{"formula": "a-As₀.₄Sb₀.₁₇Se₀.₁₂S₀.₃₁", "xc": "ML-r²SCAN with HSE06's shift", "remark": "a learned potential made the glass; this method failed a lab check", "estimated band gap energy by the Tauc method [eV]": 1.3}
{"formula": "amorphous In11S89", "xc": "ML-r²SCAN+rVV10", "remark": "a learned potential made the glass", "ΔEf [eV/atom]": -0.1}
{"formula": "a-Al₀.₄₅La₀.₃₁W₀.₂₄O₁.₈₆", "xc": "ML-r²SCAN+rVV10", "remark": "a learned potential made the glass", "Young's modulus [GPa]": 78}
{"formula": "As₄Ca₇CrGe₂O₃₂Sr₁₀", "sg": "I4̄, tetragonal", "xc": "ML-r2SCAN meta-GGA", "high-frequency dielectric constant": 3.6}
{"formula": "Zr12Al3Sn3Mo2N7", "sg": "Cm", "xc": "ML-r2SCAN meta-GGA", "heat of formation [eV/atom]": -1.2}
{"formula": "Pt₃Sc", "sg": "Pm3̄m, cubic", "case": "paired Pt-on-Sc and Sc-on-Pt antisites, charge: 0", "xc": "ML-r2SCAN meta-GGA", "defect formation energy E_form of a closely spaced antisite pair [eV]": 3.0}
{"formula": "In₂LiPTe₂", "sg": "I4̄m2, tetragonal", "xc": "ML-HSE06 with spin-orbit coupling", "estimated band gap [eV]": 1.4}
{"formula": "LaRh4O8", "sg": "R-3m", "xc": "ML-r2SCAN meta-GGA", "bulk modulus K [GPa]": 124}
{"formula": "amorphous Sb31Si6Te56S7", "xc": "ML-r2SCAN meta-GGA", "remark": "a learned potential made the glass", "static dielectric constant ε0": 33}
{"formula": "AlAsSe₃", "sg": "Pnma, orthorhombic", "case": "(001) slab, from the bulk band edges", "xc": "ML-HSE06 hybrid DFT", "ionization potential [eV]": 5.8}
{"formula": "ZnP2", "sg": "P43212", "case": "Zn migration by the vacancy mechanism, charge: 2, path: the easiest", "xc": "ML-r²SCAN on a learned potential's paths", "Em [eV]": 1.2}
{"formula": "O₅Sr₄Zn", "sg": "P3̄m1, trigonal", "xc": "ML-HSE06 hybrid DFT", "high-frequency dielectric constant": 3.5}